Rough figures, taken from calculations and perturbed at random

{"formula": "garnet Y3Al5O12", "case": "diffusion of interstitial C, q=-2", "xc": "approximate DFT (r2SCAN)", "three-dimensional migration energy [eV]": 0.86}